## tetragonal KGaTe₂ (space group I4/mcm)
ML-r2SCAN+rVV10 results
estimated band gap: 1.0 eV

## rhombohedral Ca₃V₂O₈ (space group R3̄c)
ML-DFT-r2SCAN results
optical dielectric constant: 3.7